A fitted model's guesses for possibly hypothetical materials (not simulated directly)

## Y3Li9H8 (P2_1/c, monoclinic), (10-1)-oriented surface
ML-DFT (r2SCAN) results
work function: 2.6 eV

## AlZn3Sc6 (P2_1/m, monoclinic)
ML-DFT (r2SCAN) results
formation energy: -0.3 eV/atom

## hexagonal MoTe2 (0001)/tetragonal MgGeP2 (001) interface
ML-r2SCAN+rVV10 with HSE06 band edges results
valence offset (film less substrate): 0.2 eV

## amorphous Ga23Ge15As11S51
ML-hybrid DFT (HSE06) results
remark: a learned potential made the glass
predicted gap without tail states: 2.5 eV

## crystalline TiSr on an a-HfO2 substrate
ML-DFT (r2SCAN) results
remark: a learned potential made the glass; this method failed a lab check
effective work function: 3.3 eV

## Ir14Zr3Hf5N38 (P3, trigonal)
ML-DFT (r2SCAN) results
resistivity at 300 K: 99 μΩ cm

## In2PtSr (Cmcm, orthorhombic), (110)-oriented surface
ML-DFT (r2SCAN) results
surface energy: 0.8 J/m2

## ZnAl3 (P63/mmc), (10-10) surface
ML-DFT (r2SCAN) results
work function: 4.2 eV

## RuB2–CdS (0001) interface
ML-r2SCAN with HSE06 band edges results
remark: this method failed a lab check
electron barrier: 0.0 eV

## K3RaPt8 (R3m), neutral Ra vacancy, Ra-rich
ML-DFT (r2SCAN) results
formation energy: 3.2 eV

## Ba2BS6 (P21/c), B vacancy
ML-r2SCAN+rVV10 with HSE06 band edges results
remark: further charges may be stable
transition level above valence band (0/-1): 1.2 eV

## amorphous Ta66Al26Si8 oxide
ML-r2SCAN+rVV10 results
remark: a learned potential made the glass
Young's modulus: 92 GPa

## Ta (Im-3m), dilute Ba solute
ML-DFT (r2SCAN) results
heat of solution from its element: 5.0 eV

## ordered PtTe0.25Se0.75 (P3m1, trigonal)
ML-DFT (r2SCAN) results
bulk modulus: 54 GPa

## platinum silicide (Cmcm, orthorhombic)
ML-DFT (r2SCAN) results
resistivity at 300 K: 26 μΩ cm

## Ni3Ge3V2O12 (C2/m)
ML-r2SCAN+U results
hole mass: 15 m_e